These calculated values have been blurred a little, so none is exact

m-ZrO2, La on Zr's site next to Ti on Zr's site | approximate HSE06 | binding energy with the Fermi level at mid-gap: 0.67 eV
β-Si3N4, nearest-neighbor pair of an extra, interstitial oxygen atom and substitutional silicon on the nitrogen sublattice | approximate HSE06 (remark: Si_N–O_i(+3) can rearrange into a lower defect; the host may rearrange around Si_N–O_i(+3); Si_N–O_i can rearrange into a lower defect) | complex binding energy for total charge +3: 4.45 eV